Machine-learning estimates for possibly hypothetical materials (not calculations):

ML-DFT (r2SCAN) run on Al5CrCuIr2Rh6 in No. 107 finished: cohesive energy (E_coh) = 5.53 eV/atom
ML-DFT (r2SCAN) run on Na2LiFeCl6 in No. 146 finished: cohesive energy (E_coh) = 3.26 eV/atom
ML-DFT (r2SCAN) run on HfSc6InGa11Ag in No. 225 finished: cohesive energy (E_coh) = 3.84 eV/atom
ML-DFT (r2SCAN) run on ZnSi2Au in No. 148 finished: cohesive energy (E_coh) = 3.47 eV/atom